{"formula": "Fm-3m MgO(100)/Pm-3m Rb₃AuO(110) junction", "xc": "ML-r²SCAN+rVV10 with HSE06 band edges", "valence band discontinuity ΔEv (positive if higher in MgO) [eV]": -2.26}
{"formula": "Pmn21 AgCd2GaS4(010) on R-3c AlF3(11-20)", "xc": "ML-r²SCAN+rVV10 with HSE06 band edges", "valence band discontinuity ΔEv (positive if higher in AgCd₂GaS₄) [eV]": 5.77}
{"formula": "Pm-3m SrZrO₃(100)/Fm-3m Rb₂TeCl₆(100) junction", "xc": "ML-r²SCAN+rVV10 with HSE06 band edges", "valence band discontinuity ΔEv (positive if higher in SrZrO₃) [eV]": 0.23}
{"formula": "R-3m YOF(01-12) on Fd-3m Ge(110), fit 2", "xc": "ML-r²SCAN+rVV10 with HSE06 band edges", "valence band discontinuity ΔEv (positive if higher in YOF) [eV]": -4.27}
{"formula": "R-3c TeO₃(0001)/I4₁/amd YVO₄(100) junction", "xc": "ML-r²SCAN+rVV10 with HSE06 band edges", "valence band discontinuity ΔEv (positive if higher in TeO₃) [eV]": -0.41}
{"formula": "Fm-3m Mg₂Si(110)/Fd-3m Ge(111) junction, coincidence cell 2", "xc": "ML-r²SCAN+rVV10 with HSE06 band edges", "valence band discontinuity ΔEv (positive if higher in Mg₂Si) [eV]": -0.35}
{"formula": "Pnma YF₃(010)/Fddd Na₂SO₄(111) junction", "xc": "ML-r²SCAN+rVV10 with HSE06 band edges", "valence band discontinuity ΔEv (positive if higher in YF₃) [eV]": -2.96}
{"formula": "Pn-3m Cu₂O(110)/F-43m GaSb(100) junction", "xc": "ML-r²SCAN+rVV10 with HSE06 band edges", "valence band discontinuity ΔEv (positive if higher in Cu₂O) [eV]": -1.07}
{"formula": "Fm-3m CaSe(100)/I4/mmm Sr₄P₂O(001) junction", "xc": "ML-r²SCAN+rVV10 with HSE06 band edges", "valence band discontinuity ΔEv (positive if higher in CaSe) [eV]": -0.73}
{"formula": "Pna2₁ ZnGeN₂(100)/P6₃/mmc LiO(0001) junction", "xc": "ML-r²SCAN+rVV10 with HSE06 band edges", "valence band discontinuity ΔEv (positive if higher in ZnGeN₂) [eV]": -0.16}
{"formula": "R-3m KNdS₂(0001)/I-42d CuGaS₂(101) junction", "xc": "ML-r²SCAN+rVV10 with HSE06 band edges", "remark": "4f levels left out", "valence band discontinuity ΔEv (positive if higher in KNdS₂) [eV]": 1.76}
{"formula": "Fm-3m HoN(100) on Fd-3m Si(111), fit 3", "xc": "ML-r²SCAN+rVV10 with HSE06 band edges", "remark": "4f levels left out", "valence band discontinuity ΔEv (positive if higher in HoN) [eV]": -0.36}
{"formula": "I4/mmm Ca₄Bi₂O(001)/F-43m BeS(110) junction", "xc": "ML-r²SCAN+rVV10 with HSE06 band edges", "valence band discontinuity ΔEv (positive if higher in Ca₄Bi₂O) [eV]": 3.26}
{"formula": "Fm-3m NaCl(110)/Cmc2₁ Ge₂ON₂(110) junction", "xc": "ML-r²SCAN+rVV10 with HSE06 band edges", "valence band discontinuity ΔEv (positive if higher in NaCl) [eV]": -0.85}
{"formula": "P4₂/nmc HfO₂(001)/F-43m BAs(110) junction", "xc": "ML-r²SCAN+rVV10 with HSE06 band edges", "valence band discontinuity ΔEv (positive if higher in HfO₂) [eV]": -4.47}
{"formula": "P2/c ScTaO₄(110)/I-42m Cu₂WS₄(001) junction", "xc": "ML-r²SCAN+rVV10 with HSE06 band edges", "valence band discontinuity ΔEv (positive if higher in ScTaO₄) [eV]": -1.44}